an Al0.4375In0.5625As/Ga0.6875In0.3125As heterostructure, strained to AlAs (001) was studied in ML-HSE06 + spin-orbit coupling (remark: this method failed a lab check), where its hole barrier from the first layer into the second equals -0.18 eV.

Ba4TbO(BO3)3 [Cm, no. 8] was studied in ML-DFT (r2SCAN), where its mean electron effective mass equals 0.67 electron masses.

glassy B16.5Si12Al9O62.4 was studied in ML-r2SCAN+rVV10 (remark: a learned potential made the glass), where its formation energy equals -2.81 eV/atom.

Mg2Hf3O8 [P4332] was studied in ML-GW (G0W0 from r2SCAN), where its predicted band gap equals 7.16 eV.

Within ML-DFT (r2SCAN), crystalline PtTa/amorphous HfO2 (remark: a learned potential made the glass; this method failed a lab check) is found to have an effective work function of 4.20 eV.

Within ML-r2SCAN, quasi-harmonic to first order, La2HfO5 [Cmcm, no. 63] is found to have a mean linear thermal expansion at 300 K by r2SCAN of 4.4 10⁻⁶/K.

Tin at the antimony position in SrCa3AgSb3 [P2_1/c, no. 14] was studied in ML-r2SCAN with HSE06 band edges (remark: further charges may be stable), where its transition level above valence band (0/-1) equals 0.07 eV.

Within ML-r2SCAN+rVV10, C10H8Er2N4O14S [C2/c, no. 15] is found to have a mean electron effective mass of 8.6 electron masses.

amorphous Ge20S47Te33 was studied in ML-DFT (r2SCAN) (remark: a learned potential made the glass), where its static dielectric constant equals 11.8.

Sc2NbVAg2Se8 [Imma, no. 74] was studied in ML-DFT (r2SCAN), where its plasma frequency equals 0.94 eV.

Within ML-r2SCAN with HSE06 band edges, Si (001) contacted by BaSi6, with segregated Ti (remark: this method failed a lab check) is found to have an electron barrier of 0.34 eV.

Within ML-hybrid DFT (HSE06), GdU7Sn8Pd8 [I4mm, no. 107] is found to have a predicted band gap of 0.00 eV.